A fitted model's guesses for real and hypothetical materials (not calculations).

formula & space group & theory & energy distance from the lowest conduction band to the next [eV] \\
\hline
AgBi2F12 & P-1 & ML-r²SCAN & 1.53 \\
AlKP4O12 & No. 12 & ML-r²SCAN & 1.23 \\
YAgW2O8 & P-1 & ML-r²SCAN & 0.33 \\
Na13Lu3SbMo3P3O30 & Fdd2 & ML-r²SCAN & 0.01 \\
Mo2Mn3La6Li6S18 & No. 12 & ML-r2SCAN+rVV10 & 0.31 \\
Hf4C2O12P2 & No. 14 & ML-r²SCAN & 0.02 \\
BaAg2RuSeCl6F6 & P-1 & ML-r²SCAN & 0.12 \\
Cs6Mg3Be2ZnAs6 & R3 & ML-r2SCAN+rVV10 & 0.40 \\
Rb2HF6Sc & No. 8 & ML-r²SCAN & 0.20 \\
CaVO5SeF & No. 61 & ML-r²SCAN & 0.00 \\
C10H10B4PtS4 & No. 2 & ML-r2SCAN+rVV10 & 0.75 \\
TlYCl4 & P-62m & ML-r2SCAN+rVV10 & 0.19 \\
high-pressure cesium pentaborate & - & ML-r²SCAN & 0.51 \\
Pb2Mg2IBr7 & No. 6 & ML-r2SCAN+rVV10 & 0.35 \\
K3SbSe4 & I-43m & ML-r²SCAN & 1.67 \\
Mo2BiNaO8 & No. 119 & ML-r²SCAN & 0.45 \\